Read every value below as a machine-learned estimate of what the stated method would give, not as a calculation or measurement. Some random noise has been added.

Applied to Pt on Si(110) with substitutional phosphorus on the Si site at the interface (remark: an idealized interface), estimated r²SCAN gives the segregation energy per atom (most stable interface position minus a position inside the semiconductor) as about -0.8 eV.
Turning to an extra cobalt atom between lattice sites where ErSi meets Si(110) (remark: an idealized interface), the estimated r²SCAN segregation energy (final minus initial energy as the dopant leaves the semiconductor interior for the best interface site) amounts to about -2.10 eV.
If estimated r²SCAN is used for one ruthenium atom in an interstitial position at the interface of YPb2 (relaxed from COD 1523371) on Si(001) (remark: an idealized interface), the resulting dopant segregation energy is about -2.3 eV.
Here the best-site segregation energy for interstitial hydrogen located at the Si(001)/amorphous Y0.6B0.4O1.5 boundary (remark: an idealized interface; a learned potential made the glass) is given by estimated r²SCAN as -0.8 eV.
Density functional theory with estimated r²SCAN puts the segregation energy for vanadium at an interstitial site at the SiGe(110) face beneath a layer of Gd3Si5 (remark: an idealized interface) at -2.90 eV.
Our estimated r²SCAN estimate of the dopant segregation energy (best interface site relative to the semiconductor interior, negative if the interface is preferred) for one germanium atom in place of a host Si atom at the interface between YC2 and Si(110) (remark: an idealized interface) is -0.25 eV.
For the interface segregation energy (referenced to the dopant inside the semiconductor, negative if the best interface site attracts it) for magnesium occupying one Si site at the junction of LaSi2 and SiGe(001) (remark: an idealized interface), the estimated r²SCAN value is -1.8 eV.
For the segregation energy for the CoSi2/Ge(110) interface with aluminum on the Ge sublattice (remark: an idealized interface), the estimated r²SCAN value is -1.0 eV.
Estimated r²SCAN | palladium at an interstitial site at the buried interface of amorphous Zr0.7La0.3O1.85-covered Si(001) (remark: an idealized interface; a learned potential made the glass) | interface segregation energy (lowest-energy interface site minus semiconductor bulk site) | -0.53 eV
According to estimated r²SCAN, the best-site segregation energy for an extra niobium atom between lattice sites at the interface between amorphous In0.8Nb0.2O1.7 and Si(001) (remark: an idealized interface; a learned potential made the glass) equals -1.3 eV.
Method: estimated r²SCAN; property: segregation energy per atom (most stable interface position minus a position inside the semiconductor); structure: TaB2 on Si(111) with an interstitial zirconium atom at the interface (remark: an idealized interface); value: -1.21 eV.
